Properties predicted by machine learning for real and hypothetical materials (not simulated directly).

| formula | space group | system | method | remark | formation energy at the VBM for charge state +2 [eV] |
|---|---|---|---|---|---|
| ordered Ba1.5Ca0.5ZnWO6 | R3m | Ba vacancy, optimal growth conditions for forming the defect | ML-r2SCAN with HSE06 band edges | further charges may be stable | 2.42 |